Surrogate-model predictions for real and hypothetical materials:

Q: What does ML-r²SCAN+rVV10 give for InGaAs2(100) [zincblende (110)] covered by MoP2(111) (remark: this method failed a lab check)?
A: The work of interfacial separation is 1.24 J/m^2.

Q: What does ML-r²SCAN+rVV10 give for K2PdCl4(001) covered by trigonal GeO2(10-10) (remark: this method failed a lab check)?
A: The work of interfacial separation is 0.27 J/m^2.

Q: What does ML-r²SCAN+rVV10 give for BaSe3(001) covered by ZrSiSe(001) (remark: this method failed a lab check)?
A: The work of interfacial separation is 0.23 J/m^2.

Q: What does ML-r²SCAN+rVV10 give for Ba3MgNb2O9(0001) covered by FeCo(110) (remark: this method failed a lab check)?
A: The work of interfacial separation is 0.94 J/m^2.

Task: estimate the ML-r²SCAN+rVV10 result for XeIF7(001) covered by W2C(010), lattice match 2 (remark: this method failed a lab check).
Answer: work of interfacial separation 3.89 J/m^2

Q: What does ML-r²SCAN+rVV10 give for I4/mmm WSi2(101) on P63/m Nb3S4(10-10) (remark: this method failed a lab check)?
A: The work of interfacial separation is 1.69 J/m^2.

Task: estimate the ML-r²SCAN+rVV10 result for Pt(100) covered by ZrTe5(010), lattice match 4 (remark: this method failed a lab check).
Answer: work of interfacial separation 1.80 J/m^2

Task: estimate the ML-r²SCAN+rVV10 result for I41md NbAs(001) on P-4m2 CdZnTe2(112) [zincblende (110)] (remark: this method failed a lab check).
Answer: work of interfacial separation 2.18 J/m^2